Estimated by a model fitted to DFT

When Pm-3m FeCo(110) on P6/mmm ThNi2(10-10) is calculated with estimated r2SCAN+rVV10, the work per unit area to separate the interface into two free surfaces is 3.81 J/m^2.
We ran estimated r2SCAN+rVV10 on I4/mcm Ta2Si(112) on Pnma NiSi(001) and found that its work per unit area to separate the interface into two free surfaces is 4.49 J/m^2.